Machine-learning estimates, not calculations

compound & symmetry & system & functional & remark & result \\
\hline
Si2N2O & Cmc21 & interstitially diffusing Mo, q = +1, orthorhombic & ML-r2SCAN & - & energy barrier for diffusion (excluding formation) 0.52 eV \\
4H-SiC & - & Na at a site normally held by Si paired with a single C atom replacing Si at nearest-neighbour distance & estimated HSE06 & - & binding energy (positive if they attract) (Fermi level at the valence band's top) 1.01 eV \\
HfO2 & Pca21 & Nb_Hf-F_i complex & ML-estimated HSE06 & - & binding energy with the Fermi level at the host's own trapped hole's level -0.12 eV \\
hexagonal La2O3 & P-3m1 & substitutional Zn on the La site as a nearest neighbour of substitutional Ga on the O site & estimated HSE06 & shallow levels aren't counted & thermodynamic charge transition level (-2/-3) from the valence band 4.41 eV \\
diamond & - & substitutional N on the C sublattice next to an O_i interstitial & ML-estimated HSE06 & shallow levels aren't counted & transition level above valence band (+1/-1) 2.26 eV \\
bixbyite Y2O3 & - & Cl substituting for O directly beside an extra Na atom between lattice sites & surrogate HSE06 & - & stabilization energy of the pair in Cl_O(+1) + Na_i(+1) → Cl_O–Na_i(+2) -0.14 eV \\
Ge & Fd-3m & Cd migration by the interstitial mechanism, diamond-cubic, charge +2 & ML-r2SCAN & - & migration barrier 0.44 eV \\
zinc-blende ZnSe & - & substitutional In on the Zn sublattice next to a vacancy on the Se site & estimated HSE06 & - & binding energy for all-neutral constituents 0.8 eV \\
corundum (Al2O3) & - & substitutional Cu on the Al site immediately neighbouring the Si_Al substitutional defect & ML-estimated HSE06 & - & fixed-charge binding energy (q = 0) 0.73 eV \\
monoclinic ZrO2 & - & complex of Ta substituting for Zr and an extra N atom between lattice sites at nearest-neighbour separation & ML-estimated HSE06 & shallow levels aren't counted & transition level below conduction band (0/-1) 1.91 eV \\
Hf0.5Zr0.5O2 in hafnia's polar orthorhombic form, with Hf and Zr in alternate (001) planes & - & F on O's site next to Zr on O's site & estimated HSE06 & shallow levels aren't counted & +2/+1 thermodynamic level (from VBM) 3.49 eV \\
zinc-blende InP & - & Ga on In's site next to interstitial C & ML-HSE06 & shallow levels aren't counted & 0/-1 level relative to the VBM 1.32 eV \\
2H-MoS2 & P63/mmc & interstitial F atom adjacent to substitutional O on the S site & estimated HSE06 & - & association energy for O_S(0) + F_i(-1) → O_S–F_i(-1) 0.34 eV \\
cuprite Cu2O & - & beryllium at a copper site next to a nickel atom at an interstitial site & surrogate HSE06 & - & binding energy (attraction positive) for Be_Cu(0) + Ni_i(0) → Be_Cu–Ni_i(0) 0.49 eV \\
zinc-blende GaAs & F-43m & O on As's site next to interstitial N & estimated HSE06 & shallow levels aren't counted & ε(+1/0) above the valence band maximum 0.02 eV \\
ZrSiO4 & I41/amd & migration of interstitial Ta, zircon-type, charge +1 & ML-predicted r2SCAN & - & migration energy 0.64 eV \\